Estimated by a model fitted to DFT

I4/mcm Hf2Ge(101) on I41/a SrZnF4(101)
functional: ML-estimated r2SCAN+rVV10
remark: this method failed a lab check: work of separation
W<sub>sep</sub>: 1.84 J/m²

Pt(001)/B-ended Mo<sub>2</sub>B(001)
functional: ML-estimated r2SCAN+rVV10
remark: this method has passed no lab check, and failed one on pairs that react
W<sub>sep</sub>: 4.97 J/m²

Pm-3m RuAl(100) on Im-3m Li(110)
functional: ML-estimated r2SCAN+rVV10
W<sub>sep</sub>: 3.16 J/m²

Pd(111)/GaN(11−20)
functional: ML-estimated r2SCAN+rVV10
remark: this method failed its lab check
W<sub>sep</sub>: 2.26 J/m²

cubic TmAu(111)/fluorite-type DyH<sub>2</sub>(111)
functional: ML-estimated r2SCAN+rVV10
W<sub>sep</sub>: 1.73 J/m²

body-centered cubic Li(110)/cubic LaMg<sub>2</sub>(110)
functional: ML-estimated r2SCAN+rVV10
W<sub>sep</sub>: 1.28 J/m²

orthorhombic inverse perovskite Sr<sub>3</sub>SiO(010)/orthorhombic Y<sub>3</sub>TaO<sub>7</sub>(010)
functional: ML-estimated r2SCAN+rVV10
W<sub>sep</sub>: 1.3 J/m²

cubic PtSn<sub>2</sub>(111)/orthorhombic TaNi<sub>3</sub>(100)
functional: ML-estimated r2SCAN+rVV10
W<sub>sep</sub>: 2.46 J/m²

hexagonal TaB<sub>2</sub>(10-12)/body-centered cubic Na(100)
functional: ML-estimated r2SCAN+rVV10
W<sub>sep</sub>: 1.43 J/m²

P4/nmm BaZrN2(001) on C2/m BiS2(10-1)
functional: ML-estimated r2SCAN+rVV10
W<sub>sep</sub>: 1.18 J/m²

Ta(110)/ScPO<sub>4</sub>(100)
functional: ML-estimated r2SCAN+rVV10
remark: this method failed a lab check: a work of adhesion's change between two substrates
W<sub>sep</sub>: 1.17 J/m²

tetragonal Ni<sub>3</sub>P(100)/monoclinic TiO(20-1)
functional: ML-estimated r2SCAN+rVV10
W<sub>sep</sub>: 2.95 J/m²